A fitted model's guesses

Q: What does ML-r2SCAN give for Mg5In3CoPd18 [P4/mmm]?
A: The reflectance at the dip is 55.8 %.

Task: estimate the ML-r2SCAN result for SrNi3Cu9 [C2/m].
Answer: reflectance at the dip 54.0 %